formula  symmetry  functional  incompressibility [GPa]
Nb2PdC2  No. 150  ML-r²SCAN  239
KZnGa3P2Se2  No. 156  ML-r²SCAN  54
LuCuCl  No. 12  ML-r2SCAN+rVV10  37.6
Al4Si4C7  No. 166  ML-r²SCAN  198
Gd2V2O7  No. 5  ML-r2SCAN+U  135
Sr2Au4GaBi  No. 12  ML-r²SCAN  59
Fr2InH  No. 107  ML-r2SCAN+rVV10  9.4
Sr3P14  No. 14  ML-GGA-PBEsol  26.4
NaLi2BO3  No. 14  ML-r²SCAN  66
BaNa2Nb2O7  No. 139  ML-r²SCAN  114
Li2Ba2O(SO4)2  No. 77  ML-r²SCAN  47.5
W8Sc3N12  No. 162  ML-r²SCAN  311
Ba3Mn2WO9  No. 164  ML-r2SCAN+U  139
Ag3Hg3Te3S2  Pn-3m  ML-r²SCAN  54
Sr2GdSc3Mo2O14  Pmm2  ML-r²SCAN  158
sodium carbide  No. 142  ML-r2SCAN+rVV10  33.7